Estimates only: a machine-learned model predicted what each named method would give, and no value below is a calculation or measurement. Some random noise has been added.

The entry for one vanadium atom in an interstitial position trapped by a vacant site bordered by four Ga in substitutional positions in Si (remark: all defects neutral) records the ML-predicted HSE06 hybrid DFT stepwise interstitial binding energy as 2.1 eV.
At the ML-predicted HSE06 hybrid DFT level, the complex binding energy for neutral pair from neutral constituents (energy released on pairing) for the Ta interstitial adjacent to substitutional Be on the Si site in zinc blende Si$_{0.5}$Ge$_{0.5}$ (ordered mixed crystal) is 2.0 eV.
For a system consisting of a Re$_\text{Ge}$-Sb$_\text{Ge}$ pair in zinc blende GeSi (F-43m, an ordered alloy), the ML-predicted HSE06 hybrid DFT binding energy E$_b$ for neutral pair from neutral constituents (positive means attraction) is 1.5 eV.
The ML-predicted HSE06 hybrid DFT result for the stepwise interstitial binding energy of the defect in diamond cubic silicon (Fd-3m) made by adding a single Pt interstitial to a vacancy whose nearest neighbours include one Be (remark: all defects neutral) is 4.84 eV.
Entry for the Ptᵢ–Wᵢ complex in α-germanium: ML-predicted HSE06 hybrid DFT binding energy (positive if they attract) (between neutral defects) = 1.3 eV.
System: a H–Al defect pair (H_Ge–Al_Ge) in zinc-blende SiGe (F4̄3m, ordered alloy phase); functional: ML-predicted HSE06 hybrid DFT; binding energy E_b for neutral defects (energy cost of separating the pair): about 1.0 eV.
Method: ML-predicted HSE06 hybrid DFT; property: E_bind (neutral pair from neutral constituents, > 0 is attractive); structure: the Pt–Sc complex (Pt_i–Sc_Ge) in zinc blende Si0.5Ge0.5 (atomically ordered alloy); value: about 3.1 eV.
